Task: estimate the ML-DFT (r2SCAN) result for NbLaMn2N4 (C2, no. 5) (at a temperature of 300 K).
Answer: median speed (heat carriers) 2.8 km/s

Task: estimate the ML-DFT (r2SCAN) result for CdBeSe2 (Pna21) (at 300 K).
Answer: median speed (heat carriers) 2.1 km/s

Task: estimate the ML-r²SCAN+rVV10 result for Ba2P2S6 (P21/c, no. 14) (at a temperature of 300 K).
Answer: median speed (heat carriers) 2.0 km/s

Task: estimate the ML-r²SCAN+rVV10 result for GdCdS2Br (C2/m, no. 12) (at a temperature of 300 K).
Answer: median speed (heat carriers) 1.7 km/s

Q: What does ML-DFT (r2SCAN) give for LuV3P6O24 (R3, no. 146) (at a temperature of 300 K)?
A: The median speed (heat carriers) is 2.4 km/s.

Task: estimate the ML-r²SCAN+rVV10 result for AgYSSe (Cmm2, no. 35) (at a temperature of 300 K).
Answer: median speed (heat carriers) 2.0 km/s

Task: estimate the ML-r²SCAN+U result for Ti2Nd2O7 pyrochlore (at a temperature of 300 K).
Answer: median speed (heat carriers) 3.2 km/s

Q: What does ML-r²SCAN+rVV10 give for ZnSr2P2 (Ibam, no. 72) (at a temperature of 300 K)?
A: The median speed (heat carriers) is 2.6 km/s.

Q: What does ML-DFT (r2SCAN) give for Rb17Er3Cu2Au8Se6O28 (Pnna) (at 300 K)?
A: The median speed (heat carriers) is 1.5 km/s.

Q: What does ML-r²SCAN+U give for CuGeO2 (P1, no. 1) (at a temperature of 300 K)?
A: The median speed (heat carriers) is 2.4 km/s.

Task: estimate the ML-r²SCAN+rVV10 result for Pt3Cs2Te4 (Fmmm, no. 69) (at a temperature of 300 K).
Answer: median speed (heat carriers) 1.18 km/s

Task: estimate the ML-r²SCAN+rVV10 result for TiSeO3 (P21/m) (at 300 K).
Answer: median speed (heat carriers) 2.9 km/s

Task: estimate the ML-DFT (r2SCAN) result for RhK2Rb2O4 (C2/m, no. 12) (at a temperature of 300 K).
Answer: median speed (heat carriers) 2.1 km/s

Q: What does ML-r²SCAN+rVV10 give for PBr3 (C2/m, no. 12) (at a temperature of 300 K)?
A: The median speed (heat carriers) is 1.3 km/s.

Task: estimate the ML-DFT (r2SCAN) result for CuSr2O2F2 (Amm2, no. 38) (at a temperature of 300 K).
Answer: median speed (heat carriers) 2.9 km/s

Q: What does ML-r²SCAN+rVV10 give for ordered BaSn0.5Ge1.5P2 (Immm, no. 71) (at a temperature of 300 K)?
A: The median speed (heat carriers) is 1.9 km/s.

Task: estimate the ML-DFT (r2SCAN) result for CdBeS2 (Pna21) (at 300 K).
Answer: median speed (heat carriers) 2.6 km/s

Q: What does ML-DFT (r2SCAN) give for Ni5Ga4O12 (P21, no. 4) (at a temperature of 300 K)?
A: The median speed (heat carriers) is 3.7 km/s.

Task: estimate the ML-DFT (r2SCAN) result for CuEu2CN2I3 (Fd-3m, no. 227) (at a temperature of 300 K).
Answer: median speed (heat carriers) 1.5 km/s

Task: estimate the ML-DFT (r2SCAN) result for WTaCsO6 (Ima2, no. 46) (at a temperature of 300 K).
Answer: median speed (heat carriers) 2.2 km/s

Q: What does ML-DFT (r2SCAN) give for VPO5 (P212121) (at 300 K)?
A: The median speed (heat carriers) is 3.0 km/s.

Q: What does ML-r²SCAN+U give for TaTiCrO6 (P42nm, no. 102) (at a temperature of 300 K)?
A: The median speed (heat carriers) is 3.6 km/s.

Task: estimate the ML-DFT (r2SCAN) result for MgCrVO4 (Imma) (at 300 K).
Answer: median speed (heat carriers) 4.3 km/s

Task: estimate the ML-r²SCAN+rVV10 result for In4SiS4 (Cc, no. 9) (at a temperature of 300 K).
Answer: median speed (heat carriers) 1.4 km/s